Learned estimates of DFT results for possibly hypothetical materials.

We ran ML-DFT (r2SCAN) on Mn3FePt6 (space group Pm) and found that its energy of formation is -0.53 eV/atom.

When PtMoO4 (space group C2/c) is calculated with ML-r2SCAN+U, the energy of formation is -1.39 eV/atom.